# Approximate values from a learned model for known or invented materials (not calculations)

[ML-HSE06 hybrid DFT] Na3Cd2RuO6 in C2/m, monoclinic: predicted band gap = 2.49 eV
[ML-G0W0 with spin-orbit coupling] Hg3BeSe4 in I-42m: predicted band gap = 0.67 eV
[ML-HSE06 hybrid DFT] PdNi3In2Te6 in P-3m1, trigonal: predicted band gap = 0.00 eV
[ML-HSE06 hybrid DFT] CuBOS in P21/c, monoclinic: predicted band gap = 2.47 eV
[ML-HSE06 hybrid DFT] Ba3RaSiGeSe8 in I41md, tetragonal: predicted band gap = 2.58 eV
[ML-HSE06 hybrid DFT] MgBe2Se3 in Cmc21, orthorhombic: predicted band gap = 4.25 eV
[ML-HSE06 hybrid DFT] K2Ac3Tl4P3O3 in I-4, tetragonal: predicted band gap = 0.77 eV
[ML-HSE06 hybrid DFT] ZnInAuS2Se2 in C2, monoclinic: predicted band gap = 1.07 eV
[ML-DD-RSH-CAM with spin-orbit coupling] LaAsO4 in I-4, tetragonal: predicted band gap = 8.55 eV
[ML-HSE06 hybrid DFT] TlPbAlF6 in Imma, orthorhombic: predicted band gap = 5.67 eV
[ML-HSE06 hybrid DFT] Sb4Te3 in R-3m: predicted band gap = 0.00 eV
[ML-HSE06 hybrid DFT] TlCaSn2(SO4)6 in R3: predicted band gap = 1.95 eV
[ML-G0W0 with spin-orbit coupling] RbTlAu2S2 in Amm2, orthorhombic: predicted band gap = 2.25 eV
[ML-HSE06 hybrid DFT] InGa5As4 in R3m, rhombohedral: predicted band gap = 0.14 eV
[ML-HSEsol] AuGe23Sb8S48 in Pm, monoclinic: predicted band gap = 0.58 eV
[ML-HSE06 hybrid DFT] Bi2CdO6 in P-31m, trigonal: predicted band gap = 1.39 eV
[ML-HSE06 hybrid DFT] Hf2Zr6NbN in Imma, orthorhombic: predicted band gap = 0.00 eV
[ML-HSE06 hybrid DFT] Y2Mn2Cr2CuPd in P-6: predicted band gap = 0.00 eV
[ML-HSE06 hybrid DFT] FeHf4Te8 in C2/m, monoclinic: predicted band gap = 0.00 eV
[ML-HSE06 hybrid DFT] C9H4N3OSTl in P21/c, monoclinic: predicted band gap = 2.82 eV
[ML-HSE06 hybrid DFT] Ca4O3 in Pm, monoclinic: predicted band gap = 0.09 eV
[ML-HSE06 hybrid DFT] Ce4OS6 in P63mc, hexagonal: predicted band gap = 0.11 eV
[ML-GW (G₀W₀@r2SCAN)] Cs2AgFeF6 in Fm-3m, cubic: predicted band gap = 4.16 eV
[ML-G0W0 with spin-orbit coupling] TiB3O6 in C2/c, monoclinic: predicted band gap = 3.56 eV